Compound  Symmetry  System  Theory  Result
Sb2In3Al  P63/mmc  (10-12) surface  ML-r²SCAN  surface formation energy 0.36 J/m^2
C2SnO6  Fddd  -  ML-HSE  estimated VBM–CBM gap 4.79 eV
Pa-3 MgTe2(110) on Pnma SrCeO3(001)  -  -  ML-r²SCAN+rVV10 with HSE06 band edges  VBO (film − the substrate) 2.09 eV
La2Al3Cu5Se5S5  I-4  -  ML-r²SCAN  formation energy per atom -1.12 eV/atom